Estimates, from a fitted model

# ML-estimated lattice constant a [Angstrom]; ML-estimated polycrystalline Young's modulus [GPa]
I4/mcm Mo<sub>5</sub>CB<sub>2</sub> is 5.937 400
F-43m Y<sub>4</sub>MgIr is 13.75 72
double perovskite Ba<sub>2</sub>GdTaO<sub>6</sub> (I4/m) is 6.268 170
F-43m Nd<sub>4</sub>NiCl is 12.20 45
Fd-3m CuTi<sub>1.71</sub>Mn<sub>0.29</sub>S<sub>4</sub> is 10.58 90
Pa-3 Hg<sub>6</sub>Sb<sub>5</sub>Cl<sub>7</sub> is 9.14 26
F-43m LuAsPt is 5.986 140
cubic K<sub>2</sub>PdBr<sub>6</sub> is 10.07 18
Pm-3m Sr<sub>0.97</sub>Ca<sub>0.03</sub>TiO<sub>3</sub> is 3.923 270
R-3 Sc<sub>4</sub>Sn<sub>3</sub>O<sub>12</sub> is 9.05 240
P-3 PrCoMoO6 is 5.105 130
Fm-3m Rb2CoO2F is 5.809 44
Fd-3m RbNbMoO<sub>6</sub> is 10.23 100
I4/mcm Mn<sub>5</sub>Si<sub>0.75</sub>P<sub>0.25</sub>B<sub>2</sub> is 5.736 280
Fm-3m Eu0.9Ba0.1O is 5.958 130
R-3m Mg<sub>0.6</sub>In<sub>0.4</sub> is 6.68 41
I4132 Yb3OBr3 is 8.77 55
Fm-3m Rb<sub>2</sub>PbBr<sub>6</sub> is 10.75 16
Fm-3c OFe<sub>13</sub> is 8.30 190
I4/mcm Tl<sub>4</sub>SiP<sub>3</sub> is 8.44 37
P42/mmc RbCuN2 is 5.624 33
R-3m La<sub>2</sub>Ti<sub>1.47</sub>Co<sub>15.53</sub> is 6.56 140
I4<sub>1</sub>/a NaLa(MoO<sub>4</sub>)<sub>2</sub> is 5.393 80
Fm-3m AgF<sub>6</sub>Rb<sub>2</sub>Zn is 6.95 64
P4/nmm LiMnBi is 4.633 52
R-3m KCeTeSe is 4.566 43
Fm-3m CuNiO<sub>2</sub> is 3.932 170
I4/mcm CsAlSe<sub>2</sub> is 10.14 19
Fd-3m TmCo2Cu20 is 8.69 140
R-3c In<sub>2</sub>Mo<sub>3</sub>O<sub>12</sub> is 8.43 45
R3m Cu4SiP10 is 6.89 140
R-3m Co0.76Ni2.24Sn2S2 is 5.472 120